Estimated by a model fitted to DFT

Pm-3m LaMg(110) on Fm-3m Cu(110) by surrogate r2SCAN+rVV10 => interfacial work of separation 2.7 J/m2
tetragonal Sn(110) deposited on cubic YPt3(110) by surrogate r2SCAN+rVV10 => interfacial work of separation 3.39 J/m2
Ni(001)/AlF3(10−10) (rhombohedral trifluoride structure) interface by surrogate r2SCAN+rVV10 (remark: this method failed a lab check: a work of adhesion's change between two substrates) => interfacial work of separation 0.31 J/m2
C15 PrPt2(111) deposited on face-centered cubic Ac(111) by surrogate r2SCAN+rVV10 => interfacial work of separation 2.5 J/m2
Fd-3m ZrMo2(100) on Pm-3m FeNi3(100) by surrogate r2SCAN+rVV10 => interfacial work of separation 4.67 J/m2
Pm-3m HfRu(100) on P4/nmm ZrS(001) by surrogate r2SCAN+rVV10 => interfacial work of separation 2.42 J/m2
orthorhombic InOF(011) deposited on rhombohedral RbLuS2(10-14) by surrogate r2SCAN+rVV10 => interfacial work of separation 0.79 J/m2
cubic LaSe(100) deposited on body-centered cubic V(111) by surrogate r2SCAN+rVV10 => interfacial work of separation 2 J/m2
In(101) on NiSi2(111) (fluorite structure) by surrogate r2SCAN+rVV10 (remark: this method has passed no lab check, and failed one on pairs that react) => interfacial work of separation 1.39 J/m2
orthorhombic YGe3(010) deposited on orthorhombic CoGe2(111) by surrogate r2SCAN+rVV10 => interfacial work of separation 2.49 J/m2
hexagonal FeSn(0001) deposited on body-centered cubic W(111) by surrogate r2SCAN+rVV10 => interfacial work of separation 5 J/m2
Ba(110)/Pd2Si(11−21) (Fe2P structure) interface by surrogate r2SCAN+rVV10 (remark: this method has passed no lab check, and failed one on pairs that react) => interfacial work of separation 2.06 J/m2
rhombohedral MoB2(10-14) deposited on hexagonal PtSn(10-10) by surrogate r2SCAN+rVV10 => interfacial work of separation 1.81 J/m2
Fm-3m KI(100) on P63mc AlN(10-10) by surrogate r2SCAN+rVV10 => interfacial work of separation 0.77 J/m2
B2 PrCd(110) deposited on cubic ZrIr3(111) by surrogate r2SCAN+rVV10 => interfacial work of separation 3.37 J/m2
tetragonal Ba2CaWO6(001) deposited on orthorhombic OsP2(101) by surrogate r2SCAN+rVV10 => interfacial work of separation 1.55 J/m2
D0a Cu3Al(001) deposited on hexagonal MoP(10-10) by surrogate r2SCAN+rVV10 => interfacial work of separation 2.34 J/m2
3C-Ag(110) deposited on cubic Th3P4(110) by surrogate r2SCAN+rVV10 (remark: this method failed a lab check: work of separation) => interfacial work of separation 1.52 J/m2
orthorhombic LaRh(111) deposited on orthorhombic Nb3B4(001) by surrogate r2SCAN+rVV10 => interfacial work of separation 3.11 J/m2
B1 MgO(100) deposited on orthorhombic PbCl2(100) by surrogate r2SCAN+rVV10 => interfacial work of separation 0.25 J/m2
P-Ti3AlC(100) deposited on cubic ScNiSb(110) by surrogate r2SCAN+rVV10 (remark: this method failed a lab check: work of separation) => interfacial work of separation 2.41 J/m2
hexagonal Mo2GaC(0001) deposited on hexagonal Zr5Si3(10-10) by surrogate r2SCAN+rVV10 => interfacial work of separation 5.01 J/m2
body-centered cubic W(100) deposited on hexagonal NbAu2(10-11) by surrogate r2SCAN+rVV10 => interfacial work of separation 4.21 J/m2
413 MAX phase AlTi4N3(0001) deposited on bcc Cr(110) by surrogate r2SCAN+rVV10 => interfacial work of separation 4.52 J/m2
cubic Cu3NbSe4(110) deposited on cubic PbTiO3(110) by surrogate r2SCAN+rVV10 => interfacial work of separation 0.87 J/m2
hexagonal PtSn(10-10) deposited on orthorhombic AgCuS(010) by surrogate r2SCAN+rVV10 (remark: this method failed a lab check: work of separation) => interfacial work of separation 1.17 J/m2
orthorhombic Pd3S(110) deposited on wolframite-type ZnWO4(010) by surrogate r2SCAN+rVV10 (remark: this method failed a lab check: work of separation) => interfacial work of separation 0.8 J/m2
tetragonal Zr2Si(001) deposited on cubic LaSb(100) by surrogate r2SCAN+rVV10 => interfacial work of separation 2.13 J/m2
rutile-type CoF2(100) deposited on trirutile ZnSb2O6(100) by surrogate r2SCAN+rVV10 => interfacial work of separation 2.11 J/m2
CaCu5-type ThIr5(0001) deposited on cubic LaH2(111) by surrogate r2SCAN+rVV10 => interfacial work of separation 3.77 J/m2
monoclinic CoGe(100) deposited on trigonal SiO2(10-10) by surrogate r2SCAN+rVV10 (remark: this method failed a lab check: work of separation) => interfacial work of separation 1.66 J/m2
Fd-3m LaPt2(110) on Pnma LaScO3(100) by surrogate r2SCAN+rVV10 (remark: this method failed a lab check: work of separation) => interfacial work of separation 1.64 J/m2